## interface of Mg₀.₉₃₇₅Cd₀.₀₆₂₅S with ZnSe, coherently strained to (001)-oriented GaAs
ML-HSE06+SOC results
remark: this method failed a lab check
barrier height for electrons going from Cd₀.₀₆₂₅Mg₀.₉₃₇₅S to ZnSe: -0.4 eV

## Ta6SnGe (space group Pm-3), Sn migration by the vacancy mechanism, path: the easiest
ML-r2SCAN on a learned potential's paths results
migration energy: 1.7 eV

## MgPI₃ bilayer
ML-r2SCAN+rVV10 results
remark: this method failed a lab check
work of adhesion (Wad): 0.19 J/m²

## SrAg2PbCl6 (space group R-3), (0001) surface
ML-r2SCAN+rVV10 results
VBM depth below vacuum: 7.0 eV

## Sb₄Te₃SI₄ (space group Pm)
ML-HSE06 results
predicted band gap Eg: 1.2 eV

## HgCdBe₃Se₅ (space group Cc), temperature: 300
ML-r2SCAN+rVV10 results
r2SCAN-BTE orientationally averaged lattice thermal conductivity at 300 K in the isotopically pure limit: 2.8 W m-1 K-1

## RbNa5Be8O11 (space group P-1), at 300 K
ML-r²SCAN results
isotopically pure κph: 1.7 W m-1 K-1

## Sr2ZnSnTe5S2 (space group P1)
ML-r²SCAN results
remark: without LO-TO splitting
highest phonon wavenumber at q = 0 (without LO–TO splitting): 315 cm^-1

## SrCoPu2O7 (space group P4/nbm), (110) surface, from the bulk band edges
ML-r²SCAN results
VBM depth below vacuum: 4.9 eV

## Ag₁₀ZnGe₄Te₅Se₉ (space group R3)
ML-HSEsol results
formation enthalpy: -0.2 eV per atom

## (112)-oriented SrGa₂Se₄ surface (space group Fddd)
ML-RPBE results
H adsorption energy (RPBE): 0.9 eV

## glassy silicon yttrium oxynitride (Y/(Si+Y) = 0.34, N/(N+O) = 0.35)
ML-r2SCAN+rVV10 results
remark: a learned potential made the glass
mass density: 3.7 g/cm3

## glassy W₀.₄₂In₀.₃₈Al₀.₂O₂.₁₃
ML-r2SCAN+rVV10 results
remark: a learned potential made the glass
E-modulus: 67 GPa

## C₅H₁₀Cl₂O₇P₂ (space group P1̄)
ML-r2SCAN+rVV10 results
me*: 11 m₀

## interface of Ge with In₀.₆₈₇₅Al₀.₃₁₂₅As₀.₅P₀.₅, coherently strained to (001)-oriented AlAs₀.₈₇₅Sb₀.₁₂₅
ML-HSE06+SOC results
remark: this method failed a lab check
barrier height for holes going from Ge to In₀.₆₈₇₅Al₀.₃₁₂₅As₀.₅P₀.₅: 0.8 eV

## glassy In₀.₀₉Ge₀.₄₂Te₀.₄₉
ML-r2SCAN+rVV10 results
remark: a learned potential made the glass
E-modulus: 31 GPa

## TlBiS₂ (space group C2/c)
ML-HSE06 results
predicted band gap Eg: 1.2 eV

## glassy B₀.₅₆Si₀.₄P₀.₀₄O₁.₇₄
ML-r²SCAN results
remark: a learned potential made the glass
zero-frequency dielectric constant: 3.6

## Nb₂O₅ (space group C2/m), Ag-for-O substitution, in the growth limit that most favours this defect
ML-r2SCAN with HSE06 band edges results
remark: further charges may be stable
formation energy ΔEf with the Fermi level at the center of the bandgap: 0.8 eV

## InGaAs₂(001) covered by IrO₂
ML-r2SCAN with HSE06 band edges results
remark: this method failed a lab check
n-type SBH: 0.2 eV

## (100)-oriented AgAl₅S₈ surface (space group P4̄), from the bulk band edges
ML-r2SCAN+rVV10 results
VBM depth below vacuum: 6.4 eV

## Sr₂MgMoO₆ (space group P2₁)
ML-HSE06 results
electronic part of the relative permittivity (εel): 4.1

## (110)-oriented FeAl₃ surface (space group Pm3̄m)
ML-r²SCAN results
specific surface energy: 1.3 J/m²

## Mn₃Zn₄Cr₉P₁₆ (space group Fmmm)
ML-r²SCAN results
shear modulus: 65 GPa